Machine-learning estimates, not calculations

film of cubic SnTe (110) on orthorhombic GdScO$_{3}$ (100); estimated r2SCAN+rVV10; ideal work of separation (W$_{sep}$): 0.6 J/m2
P63/mmc Ti2GaN(0001) on R-3c GaF3(01-12); estimated r2SCAN+rVV10 (remark: this method failed a lab check: work of separation); ideal work of separation (W$_{sep}$): 2.8 J/m2
NiAl (110) coating on Mo-terminated Mo$_{3}$Si (110) (A15 type); estimated r2SCAN+rVV10 (remark: this method has passed no lab check, and failed one on pairs that react); separation work: 4.2 J/m2
film of rhombohedral PtCoO$_{2}$ (0001) on rhombohedral CaPtF$_{6}$ (01$\bar{1}$2); estimated r2SCAN+rVV10 (remark: this method failed a lab check: work of separation); ideal work of separation (W$_{sep}$): 1.8 J/m2